Machine-learning estimates, not calculations

| Formula | Symmetry | System | Theory | Remark | Result |
|---|---|---|---|---|---|
| anatase TiO2 | - | nearest-neighbor pair of Sn on the Ti site and Se replacing an O atom | surrogate HSE06 | - | binding energy of the pair in charge state +4 0 eV |
| BAs | F-43m | vacancy-assisted La on B sites (with V_B) carrying total charge +3, zinc-blende | ML-predicted r2SCAN | - | activation energy for migration 4.02 eV |
| HfO2 | P21/c | interstitial Fe diffusion, monoclinic, charge 0 | ML-estimated HSE06 | - | migration barrier 2.3 eV |
| α-Al2O3 | - | complex of a hafnium atom occupying an aluminum site and a Na_i interstitial | ML-estimated HSE06 | shallow levels aren't counted | ε(+2/+1) − E_V 6.11 eV |
| beta-Si3N4 | - | complex of the B_Si substitutional defect and S occupying one N site at nearest-neighbour separation | ML-predicted HSE06 | - | pair binding energy at total charge 0 1.85 eV |
| hexagonal La2O3 | P-3m1 | substitutional C on the La site directly beside an interstitial Cu atom | ML-estimated HSE06 | shallow levels aren't counted | E_C − ε(-3/-4) 1.15 eV |
| α-quartz SiO2 | - | Si_i interstitial beside Zr at a Si site | surrogate HSE06 | - | binding energy for Zr_Si(0) + Si_i(-1) → Zr_Si–Si_i(-1) 1.08 eV |
| rhombohedral LaAlO3 | R-3c | C in place of one O atom paired with a Zn_La substitution | ML-predicted HSE06 | shallow levels aren't counted | ε(-2/-3) measured down from the conduction band edge 1.73 eV |
| crystalline InGaZnO4, with Ga and Zn ordered in rows | - | first-neighbour pair formed by a single Br atom replacing O and Na on the Zn sublattice | ML-predicted HSE06 | - | binding energy in the neutral charge state 3.23 eV |
| 4H-SiC | - | P-on-C substitution next to the Li-on-C substitution | ML-predicted HSE06 | - | pair binding energy at total charge 0 0.76 eV |
| monoclinic ZrO2 | - | N_O substitutional defect and a single Zr interstitial on neighbouring sites | ML-estimated HSE06 | - | binding energy for N_O(-1) + Zr_i(+1) → N_O–Zr_i(0) 0.63 eV |
| wurtzite ZnO | - | complex of a Ba_Zn substitution and yttrium substituting for zinc | estimated HSE06 | - | binding energy of the complex formed via Ba_Zn(0) + Y_Zn(+1) → Ba_Zn–Y_Zn(+1) 0.03 eV |
| zinc-blende GaP | - | +1 state of interstitial Na | estimated r2SCAN | - | migration enthalpy 1.02 eV |
| HfZrO4 | Pc | complex of iron on the zirconium site and substitutional tantalum on the hafnium sublattice, an ordered alloy | ML-estimated HSE06 | - | binding energy for Fe_Zr(0) + Ta_Hf(+1) → Fe_Zr–Ta_Hf(+1) 0.13 eV |
| 2H-MoS2 | P63/mmc | Cu on Mo's site next to interstitial Be | surrogate HSE06 | - | neutral binding energy 3.41 eV |
| ZrSiO4 | I41/amd | La-on-Zr substitution next to an interstitial C atom | surrogate HSE06 | - | pair binding energy at total charge +3 1.86 eV |
| wurtzite GaN | - | interstitial O atom and the Be-on-Ga substitution on neighbouring sites | ML-estimated HSE06 | - | binding energy of the complex formed via Be_Ga(-1) + O_i(0) → Be_Ga–O_i(-1) 0.73 eV |
| zinc-blende ZnS | - | interstitial F next to interstitial Mn | surrogate HSE06 | shallow levels aren't counted | location of ε(0/-1) above the valence band edge 3.13 eV |
| diamond cubic Si | Fd-3m | extra Na atom between lattice sites next to a single Si interstitial | ML-HSE06 | shallow levels aren't counted | ε(+3/+1) above the valence band maximum 0.16 eV |
| rutile GeO2 | - | Ga_O-K_i pair | estimated HSE06 | shallow levels aren't counted | position of the +2/+1 level above the VBM 1.94 eV |
| wurtzite AlN | P63mc | Hf_Al-Li_i pair | surrogate HSE06 | shallow levels aren't counted | transition level above valence band (0/-1) 5.23 eV |
| zinc-blende GaAs | - | Zr_Ga-Fe_i complex | estimated HSE06 | - | E_B (neutral) 0.16 eV |
| diamond | - | complex of the C vacancy and interstitial Cl | estimated HSE06 | shallow levels aren't counted | transition level above valence band (+1/0) 0.92 eV |
| CaF2 | Fm-3m | Pt migration by the interstitial mechanism, fluorite-type, charge +2 | ML-r2SCAN | - | activation energy for migration 2.25 eV |
| bixbyite In2O3 | Ia-3 | complex of a Hf atom occupying an In site and Mn on the In site | surrogate HSE06 | shallow levels aren't counted | transition level above valence band (+2/+1) 1.1 eV |
| WSe2 | P63/mmc | Ni migration by the interstitial mechanism, bulk 2H, charge +1 | ML-estimated r2SCAN | - | diffusion barrier 0.64 eV |
| β-Ga2O3 | - | O_i defect in the first coordination shell of substitutional Ta on the Ga site | ML-estimated HSE06 | shallow levels aren't counted | transition level above valence band (+2/0) 2.03 eV |
| zinc-blende ZnSe | - | Fe on Zn's site next to Li on Zn's site | ML-HSE06 | shallow levels aren't counted | transition level above valence band (0/-1) 0.67 eV |
| sinoite (Si2N2O) | - | Te on O's site next to W on Si's site | ML-HSE06 | - | pair binding energy (Te_O(0) + W_Si(+1) → Te_O–W_Si(+1)) 1.12 eV |
| zinc-blende AlAs | - | complex of Be replacing an Al atom and W replacing an Al atom | surrogate HSE06 | shallow levels aren't counted | energy of the +1/0 transition above the valence band top 0.9 eV |
| tetragonal SrTiO3 | - | Fe_Sr-Zr_Ti pair | ML-predicted HSE06 | - | binding energy (positive if they attract) (Fe_Sr(+1) + Zr_Ti(0) + h⁺ → Fe_Sr–Zr_Ti(+2)) 0.14 eV |
| zinc-blende GaSb | - | nearest-neighbor pair of a gallium vacancy and aluminum in place of one gallium atom | ML-estimated HSE06 | - | binding energy of the complex formed via Al_Ga(0) + v_Ga(-2) → Al_Ga–v_Ga(-2) 0.06 eV |